Calculated results with some random noise added

compound  space group  system  functional  transition level above valence band (-1/-2) [eV]
monoclinic hafnium dioxide  No. 14  La-vacancy pair (LaHf–VO)  approximate hybrid DFT (HSE06)  5.53